Neither calculated nor measured, every value below is a machine-learned model's estimate of what the named method would find. Some random noise has been added.

Here the total association energy (energy released when the vacancy and all dopants come together, all species neutral) for a single SnInV defect in diamond-cubic Ge is given by estimated hybrid DFT (HSE06) as 2.1 eV.
Note on the magnesium–rhenium complex (Mg_Si–Re_Si) in diamond cubic Si (#227): binding energy for neutral defects (positive if bound) with estimated hybrid DFT (HSE06) is 1.0 eV.
Here the relaxed adhesion energy (work per area to split the interface, minimized over which surface keeps the impurity) for nickel monoaluminide (110) bonded to anti-rutile-type dititanium nitride (110) with fluorine impurities at 7.9e14 cm⁻² in between (remark: not checked against measurements) is given by estimated DFT (r2SCAN) as about 0.15 J/m^2.
We report the estimated r2SCAN+rVV10 work of separation after relaxation for a layer of yttrium(0001) on a substrate of anti-CdI2-type tantalum hemicarbide (01-11) with 1.3e15 silicon atoms per square centimetre sandwiched between them (remark: this method has passed no lab check, and failed one on pairs that react) as about 3.3 J/m^2.
In this work, the segregation energy (minimum dopant energy over interface sites minus its energy within the semiconductor) for the ScSn<sub>2</sub>/silicon(110) interface with an extra zinc atom between lattice sites (remark: an idealized interface) at the estimated DFT (r2SCAN) level is -2.2 eV.
The estimated DFT (r2SCAN) data give the segregation energy (best interface site versus semiconductor bulk, negative values favour pile-up) for the gold interstitial at the boundary between germanium(111) and a film of trinickel silicide (remark: an idealized interface) as about -2.4 eV.
Estimated hybrid DFT (HSE06) | the dopant-decorated vacancy Al2GaV in Si (remark: all defects neutral) | overall binding energy | about 3.8 eV
In estimated hybrid DFT (HSE06), the pair binding energy for neutral pair from neutral constituents (positive means attraction) associated with a pair made of a substitutional phosphorus impurity at the oxygen site and a substitutional sodium impurity at the scandium site in C-type scandium(III) oxide is 1.9 eV.
For the Mn(i)–Ti(i) pair in cubic ZnSe, the pairing energy (neutral defects, energy cost of separating the pair) at the estimated hybrid DFT (HSE06) level of theory is about 2.3 eV.
The estimated hybrid DFT (HSE06) binding energy (positive = bound) for neutral defects for Hf_W-Te_Se in 2H-tungsten(IV) selenide (P6_3/mmc, hexagonal) is 0.6 eV.
Estimated hybrid DFT (HSE06) predicts the binding energy (positive if they attract) (between neutral defects) for palladium substituting for silicon neighboring an aluminum interstitial in zinc-blende Si$_{0.5}$Ge$_{0.5}$ (modeled as an ordered alloy) to be 2.4 eV.
With exchange and correlation described by estimated DFT (r2SCAN), the work of separation (relaxed separated slabs minus the joined interface, per unit area, with the impurity on its preferred side) for the rhenium(0001)/zircon-type yttrium orthovanadate (100) boundary decorated with boron impurities at 4.5e14 cm⁻² (remark: not checked against measurements) is 1.1 J/m^2.
Checked the estimated hybrid DFT (HSE06) stepwise interstitial binding energy for interstitial sodium added to a vacant site bordered by four B in substitutional positions in diamond-cubic germanium (remark: all defects neutral) and got 2.69 eV.
The short answer is that the estimated DFT (r2SCAN) dopant segregation energy for substitutional indium on the Si site at the interface of sodium (bcc) on silicon(100) (remark: an idealized interface) is -1.5 eV.
The short answer is that the estimated hybrid DFT (HSE06) binding energy (positive if they attract) (between neutral defects) for S incorporated on the O sublattice next to Mg incorporated on the Sn sublattice in cassiterite (SnO₂) is about 1.2 eV.
The estimated hybrid DFT (HSE06) functional places the binding energy (positive if they attract) (between neutral defects) for Se on Ge's site next to interstitial vanadium in diamond-cubic Ge (Fd-3m) at about 1.2 eV.
